ML estimates for materials that may not exist (not first-principles results):

With ML-r2SCAN and r2SCAN+rVV10, we obtain for SrAg₂SiSe₄ [Ama2, #40] an ε_inf of 6.55. With ML-HSE06, we obtain for InMo₃W₃O₆ [P3̄1m, #162] a predicted energy band gap of 0.00 eV. With ML-r2SCAN+rVV10, we obtain for KLa₅C₂Cl₁₀ [P2₁/c, #14] (remark: without LO-TO splitting) a highest Γ-point phonon frequency of 1002 cm^-1. With ML-r2SCAN+U and HSE06, we obtain for colquiriite-type LiCaNiF₆ an ε_inf of 2.33. Calculations on SrGa₂Te₄ [Cccm, #66] with ML-r2SCAN yield a κL (avg., isotopically pure, 300 K, r2SCAN-BTE) of 1.63 W/m-K. With ML-RPBE, we obtain for a (101) slab of Y₂Ti₂O₅Te₂ [I4/mmm, #139] a ΔE_H (RPBE) of -0.07 eV. With ML-r2SCAN, we obtain for Ti in an hcp Co matrix (T = 450 K) a free energy of solute segregation to grain boundaries of -0.33 eV. Calculations on a H interstitial (Hᵢ) in LiSrYS₃ [Pnma, #62] with an ML model of the study of a defect (r2SCAN, against HSE06's band edges) (remark: further charges may be stable) yield a ΔHf of the defect at EF = E_VBM + Eg/2 in its most favorable growth limit of 1.19 eV. Calculations on the (10-10) surface of K3Sr3GaP4 [P63mc] (from the bulk band edges) with ML-HSE06 yield an E_vac − E_VBM of 2.23 eV. Calculations on Sn substituting for Ca (Sn_Ca) in Cs₄Ca₆Hf₂Ag₃Br₃O₁₂ [P1̄, #2] (in the growth that favours it most) with ML-r2SCAN with HSE06 band edges (remark: further charges may be stable) yield an E_form (EF at midgap) of 1.77 eV. Calculations on a (010) slab of ordered Na₀.₇₅Li₀.₂₅Nd₂Se₃ [Immm, #71] with ML-r2SCAN yield a WF of 2.79 eV. Calculations on Se on Ge's site in ZnGeAsP [Cc] with ML-HSE06 (remark: further charges may be stable) yield a (+1/0) donor level above the valence band of 0.71 eV. Calculations on CaHf₃C₂N₂ [P6₃/mmc, #194] with ML-r2SCAN yield a Drude plasma frequency of 2.38 eV. With ML-r2SCAN+rVV10, we obtain for amorphous Lu48Mg30Ni22 oxide (remark: a learned potential made the glass) a ρ of 7.27 g/cm^3. With ML-r2SCAN, we obtain for HfThSe₂ [R3m, #160] a room-temperature resistivity of 63 μΩ cm. With ML-r2SCAN+rVV10, we obtain for PbBi₂Te₄ (2L) (remark: this method failed a lab check) a W_sep of 0.307 J/m².